As2Te3(100)/BaZnOS(010) interface / ML-r2SCAN+rVV10 with HSE06 band edges / valence band offset E_v(As2Te3) − E_v(BaZnOS) 1.27 eV
ordered Mg0.25Hg0.75Se [#215], hydrogen interstitial defect / ML-DD-RSH-CAM (remark: further charges may be stable) / donor level (+/0) above E_v 1.05 eV
Mn2NiPt9 [#123] / ML-r2SCAN / formation energy per atom -0.37 eV/atom
amorphous AsSbPTe (atomic ratio As:Sb:P:Te = 20:24:10:46) / ML-r2SCAN with HSE06's shift (remark: a learned potential made the glass; this method failed a lab check) / estimated Tauc band gap 0.57 eV
amorphous Ta–Si–Al–Sc–O (13.2 at.% Ta, 8.3 at.% Si, 7.6 at.% Al, 4 at.% Sc and 66.9 at.% O) / ML-r2SCAN (remark: a learned potential made the glass) / estimated band gap including tail states 3.86 eV
V3Cr11B13 [#99] / ML-r2SCAN / electron-phonon resistivity at 300 K 35.4 micro-ohm cm
PdCoO2(0001)/Lu2Si2O7(110) / ML-r2SCAN+rVV10 (remark: this method failed a lab check) / separation work 1.83 J/m^2
two-layer CdPSe3 / ML-r2SCAN+rVV10 (remark: this method failed a lab check) / interfacial work of separation 0.249 J/m^2
ordered Cu2Se0.5S2.5 [#87] / ML-r2SCAN / estimated band gap E_g 0.00 eV
NiRhAs2 [#26], (110) slab / ML-RPBE / DFT (RPBE) adsorption energy for O* 1.19 eV
Sr4GeN3 [#194], (0001) slab / ML-RPBE / adsorption energy of H2O calculated with the RPBE functional -0.85 eV
1L WSSe (Se side down)/Hf(0001) interface / ML-r2SCAN+rVV10 / energy per unit area to separate the interface into unrelaxed slabs 1.66 J/m^2
LiBr(110)/PbS(100) interface, coincidence cell 2 / ML-r2SCAN+rVV10 with HSE06 band edges / valence band offset E_v(LiBr) − E_v(PbS) -2.38 eV
amorphous Zr–Ta–W–Li–O (10.5 at.% Zr, 8.4 at.% Ta, 8.4 at.% W, 3.7 at.% Li and 69 at.% O) / ML-r2SCAN+rVV10 (remark: a learned potential made the glass) / formation energy E_f -2.93 eV/atom
Mg2PbO4 [#91], carbon replacing oxygen / ML-HSE06 (remark: further charges may be stable) / donor level (+/0) above E_v 2.61 eV
Hf7TiO16 [P-42m], Nb on Hf's site / ML-r2SCAN with HSE06 band edges (remark: further charges may be stable) / acceptor level (0/-) above E_v 4.25 eV
amorphous AsSeS (atomic ratio As:Se:S = 16:77:7) / ML-r2SCAN+D3 (remark: a learned potential made the glass) / energy of formation 0.05 eV/atom
MgCdGe2N4 [I-4], neutral N vacancy, N-rich / ML-r2SCAN / defect formation energy 2.66 eV
Ca4Ag4BAs3S12 [R3] / ML-HSE06 / estimated band gap E_g 2.98 eV
ZrGa6Al6 [Immm] / ML-r2SCAN / formation energy per atom -0.04 eV/atom
In0.5625Al0.4375As0.25P0.75/In0.75Ga0.25As on InP(001) / ML-HSE06 + SOC (remark: this method failed a lab check) / conduction band offset E_c(In0.75Ga0.25As) − E_c(In0.5625Al0.4375As0.25P0.75) -0.88 eV
Rb2P7I [#11] / ML-r2SCAN+rVV10 (remark: without LO-TO splitting) / ω_max(Γ) 521 cm⁻¹
Sr2TiO4(001) (K2NiF4 type)–Tl(0001) interface / ML-r2SCAN+rVV10 (remark: this method failed a lab check) / ideal work of separation (W_sep) 0.56 J/m^2
Ba3Sr9Mg8P16 [I4/mmm] / ML-r2SCAN+rVV10 / ħω_p 1.10 eV